# Predictions of a model fitted to DFT for real and hypothetical materials

[ML-r2SCAN] Co3Si3Ti16Y2 (P1) (remark: without LO-TO splitting): ω_max(Γ) = 372 cm^-1
[ML-r2SCAN] Ba3NaS3Si (I-43m): r2SCAN electronic dielectric constant = 5.20
[ML-r2SCAN+rVV10] TaN(10-10) [P-62m] on a Cu2ZnSnS4(001) substrate (remark: this method failed a lab check): W_sep = 2.92 J/m2
[ML-r2SCAN+rVV10] amorphous Ga26Ge15Te59 (remark: a learned potential made the glass): Young modulus = 27.7 GPa
[ML-r2SCAN] amorphous SiO2/HfO2 with a mixed-oxide dipole layer (75% Mo, 25% Pb) (remark: a learned potential made the glass; this method failed a lab check; the HfO2 is largely crystalline): Vt shift = -0.473 V
[ML-r2SCAN+D3] glassy Ge0.12Sb0.16Te0.65S0.07 (remark: a learned potential made the glass): predicted band gap excluding tail states = 0.98 eV
[ML-r2SCAN+rVV10 with HSE06 band edges] Ti(0001) in contact with A-type sesquioxide-type La2O3(0001): n-SBH = 0.88 eV
[ML-r2SCAN] crystalline HfC on amorphous HfSiO4, interfacial oxygen 4.5 nm⁻² (remark: a learned potential made the glass; this method failed a lab check): Φm,eff = 3.86 eV
[ML-HSE06] glassy Sb0.08Se0.19S0.73 (remark: a learned potential made the glass): predicted band gap excluding tail states = 2.55 eV
[ML-r2SCAN+rVV10] NaCl(100) on a KAlF4(001) substrate (remark: this method failed a lab check): W_sep = 0.13 J/m2
[ML-r2SCAN] CuIrScZn (F-43m): plasma frequency = 5.83 eV
[ML-r2SCAN+rVV10 with HSE06 band edges] ZrB2(10-11)/YAs(110) [F-43m] (remark: this method failed a lab check): n-SBH = 0.58 eV
[ML-r2SCAN+U] Ir6Ni5O25Pd4 (Cmcm): predicted band gap = 0.00 eV
[ML-r2SCAN] Al2O7Rb2Sb2 (Pbcn): bulk modulus B0 = 39.9 GPa
[ML-r2SCAN] amorphous SiO2/HfO2 with a mixed-oxide dipole layer (75% Al, 25% Ag) (remark: a learned potential made the glass; this method failed a lab check; the HfO2 is largely crystalline): Vt shift = -0.351 V
[ML-r2SCAN+rVV10] AgBaCuGeS4 (I-4), evaluated at temperature T = 300 K: kL (no isotope scattering) = 1.02 W/(m K)
[ML-r2SCAN+rVV10 with HSE06 band edges] monolayer MoTe2 on NbN(100) (remark: this method failed a lab check): n-SBH = 0.32 eV
[an ML model of a learned potential] amorphous Sr34Ta34Si32 oxynitride with 33% N: density (d) = 5.31 g/cc
[ML-r2SCAN] Cd2F8Pb (I-42m): effective mass of holes = 4.1 m_0
[ML-r2SCAN+rVV10] monolayer BiOCl on NbS2: ideal work of separation (unrelaxed) = 0.22 J/m2
[ML-HSE06] AgF8NaRh2 (C2/m): high-frequency dielectric constant ε∞ = 2.86
[ML-r2SCAN] As4CoNd2Pd (Cmcm): intrinsic resistivity at 300 K = 51 μΩ-cm
[ML-r2SCAN with HSE06 band edges] Ba3GeSe5 (I4/mcm), point defect Vac_Ba (remark: further charges may be stable): acceptor level (0/-) above Ev = 0.42 eV
[ML-r2SCAN] AlCoPd2Si2 (P-3m1): shear modulus of elasticity = 57 GPa